Approximate values from a learned model:

Formula, Space group, System, Functional, Result
Sr3Al3Ga2, Cmcm, -, ML-r²SCAN, imaginary dielectric function ε2(633 nm) 23
Mn4WC5, Pmmm, -, ML-r²SCAN, Young's modulus E 406 GPa
K2(TeH)(SeH), Pmc21, -, ML-r²SCAN, m*_DOS (electrons) 0.4 m₀
NiFeZnSe3, P21/m, -, ML-r2SCAN+rVV10, net magnetic moment μ 0.00 Bohr magnetons per atom
GaAl2TiO6, R3, temp. 300 K, ML-r2SCAN+U, volumetric heat capacity at constant volume 3.1 MJ/(m³ K)
SSbTe, P213, -, ML-r²SCAN, normal-incidence reflectance below the band gap 0.36
Sr3Y24SiRh20, P42/mmc, -, ML-r²SCAN, ε2^inter(1 eV) 34
HgBe2Se3, Cc, -, ML-r2SCAN+rVV10 and r2SCAN, maximum piezoelectric energy-harvesting figure of merit (FOM) 0.3 GPa
Cd0.75Mg0.25Te/Zn0.5Cd0.5Te on CdTe(001), -, -, ML-HSE06 + SOC, predicted bandgap of Cd0.75Mg0.25Te 1.6 eV
SnNb4O6, P4/mmm, "neutral missing Nb atom, Nb-rich", ML-r²SCAN, change in total magnetization 0.0 μB
K2Mg3F8, C2/m, -, ML-r2SCAN + SOC, spin-splitting parameter α of the conduction band 0.000 eV Å
Sc2Ir2Zn3Ge, Cm, -, ML-r²SCAN, unscreened free-carrier plasma energy ħω_p 4.2 eV